- Hf(10-10)/1L TiS$_3$: ML-r2SCAN+rVV10 with HSE06 band edges (remark: this method failed a lab check) Φ$_{Bn}$ -0.03 eV
- MgS$_{1-x}$Se$_x$ (x = 0.5)/Al$_x$Ga$_{1-x}$As (x = 0.4375) heterojunction (substrate: GaAs(001)): ML-HSE06+SOC (remark: this method failed a lab check) conduction band offset E$_c$(Al$_{0.4375}$Ga$_{0.5625}$As) − E$_c$(MgS$_{0.5}$Se$_{0.5}$) 0.04 eV